## Ba2Hf8AuN9 in P-3m1
ML-r2SCAN meta-GGA results
universal anisotropy index A^U: 0.22

## Sr7Hf2Ti4Si2O23 in P-1
ML-r2SCAN meta-GGA results
single-crystal elastic constant C33: 291 GPa